Estimates, from a fitted model

# ML-estimated band-gap energy [eV]; ML-estimated Debye temperature [K]; ML-estimated average volume per atom [Å^3]
CeTl2P2O7 is 2.94, 274, 15.97
rubidium erbium cadmium sulfide Rb₃Er₇Cd₅S₁₇ is 2.79, 229, 25.0
sodium potassium titanium fluoride Na₀.₃K₀.₇Ti₂F₇ is 5.19, 404, 13.28
CdB₂S₄O₁₆ is 6.08, 360, 12.58
SmSr₂SbO₆ is 4.01, 446, 14.44
LaPbBrO2 is 3.50, 207, 20.9
cesium zirconium niobium selenide Cs₄Zr₂.₈₅Nb₀.₁₅Se₁₄ is 1.67, 155, 32.1
InAlAs2 is 1.56, 301, 25.0
calcium bismuth chromium oxide Ca₂Bi₀.₁Cr₁.₉O₅ is 1.92, 496, 12.11
Er₃H₂Se₃I₃Cl₂ is 2.64, 142, 28.0
monoclinic Pr₄Sb₂S₃ [C2/c, No. 15] is 0.73, 244, 27.5
KSbAs₂S₆ is 2.08, 189, 25.3
Ni0.9Fe0.1O is 3.72, 585, 9.26
Cs₂LiYCl₄.₂Br₁.₈ is 6.83, 186, 30.4
neodymium magnesium europium selenide Nd₂MgEu₂Se₇ is 1.35, 219, 25.9
LuTe₀.₉Se₀.₁I is 2.03, 142, 36.1